These notes report only estimates from a machine-learned model of what the named methods would give, not calculations or measurements. Some random noise has been added.

For an overlayer of Sb(0001) on ZnO(10-10) with 9.0 atoms of titanium per square nanometre at the buried interface (remark: not checked against measurements), the ML-estimated r2SCAN relaxed separation work is 1.22 J/m^2.
For the Os(0001)/tetragonal zirconia-structured ZrO2(101) stack with an amount of hydrogen equivalent to 0.14 ML between the layers (remark: not checked against measurements), ML-estimated r2SCAN gives the relaxed work of adhesion as 1.0 J/m^2.
The ML-estimated r2SCAN+rVV10 value of the relaxed work of separation (cost per unit area of detaching the film, with the impurity on the more favourable face) for the Ti(0001)/SnO2(110) boundary decorated with 0.50 ML of silicon (remark: this method failed a lab check: a work of adhesion's change between two substrates) is 3.5 J/m^2.
With exchange and correlation described by ML-estimated r2SCAN, the relaxed interfacial work of separation for Ir(111) bonded to α-silicon nitride-structured Si3N4(0001) with 1.3e15 fluorine atoms per square centimetre in between (remark: not checked against measurements) is 0.5 J/m^2.
Q: What is the ML-estimated r2SCAN relaxed separation energy per unit area for polar orthorhombic hafnia-structured HfO2(110) coated with Cd(0001), with 5.5e14 carbon atoms per square centimetre at the boundary (remark: not checked against measurements)? A: 0.6 J/m^2.
What does ML-estimated r2SCAN give for the relaxed adhesion energy (work per area to split the interface, minimized over which surface keeps the impurity) of a film of Rh(001) on LaPO4(010) with a sheet density of 7.0e14 sulfur atoms per cm² at the interface (remark: not checked against measurements)? 0.2 J/m^2.
For the relaxed work of separation (impurity left on the energetically preferred surface) for an overlayer of Ga(010) on rutile-structured TiO2(110) with 1.22 ML of hydrogen at the buried interface (remark: this method failed a lab check: a work of adhesion's change between two substrates), the ML-estimated r2SCAN+rVV10 value is about 0.8 J/m^2.
Within the ML-estimated r2SCAN+rVV10 approximation, the interfacial work of separation for the Y(0001)/MgO(001) stack with 6.8 atoms of nitrogen per square nanometre between the layers (remark: this method failed a lab check: a work of adhesion's change between two substrates) takes the value about 0.7 J/m^2.
